Estimates, from a fitted model

# ML-estimated energy gap [eV]; ML-estimated elastic modulus [GPa]
Na2FeCO4 | 3.22 68
potassium palladium oxide (K2Pd2O5) | 1.52 64
PPbSe | 0.66 59
lanthanum yttrium iron sulfide (La0.66Y0.34FeS3) (R3c) | 0.65 84
Eu2MnCoO6 | 1.25 175
lanthanum indium tin sulfide (LaIn3SnS7) | 1.59 64
Rb0.1Cs3.9HgSe4HO0.5 | 1.78 17.6
Ba3V2(SO4)4 | 2.58 62
Ga1.5Cu0.5Se2.2 | 1.67 73
BaZr0.52Bi0.0001O3.4799 | 4.02 117
In0.98Sn0.02BO3 | 4.44 189
Sm4Si3S6O6 | 3.63 103
As3TbZn3 | 0.55 98
HoSeCl | 3.04 47.9
Na2FeP2S6 (P21/c) | 2.07 31.3
YbP0.97As0.03S4 | 2.31 46.4